Within ML-r²SCAN, the (As_Cr + Cr_As) defect complex in CrAs [I41md] (charge: 0) is found to have an energy to exchange two nearby atoms of 4.23 eV.
The (P_W + W_P) defect complex in P2WO8 [Cm] (charge: 0) was studied in ML-r²SCAN, where its energy to exchange two nearby atoms equals 1.95 eV.